{"compound": "Ca5SrS6", "space_group": "C2/m", "system": "lanthanum-on-calcium substitution (La(Ca))", "method": "ML-DD-RSH-CAM", "remark": "further charges may be stable", "transition level above valence band (+1/0) [eV]": 4.0}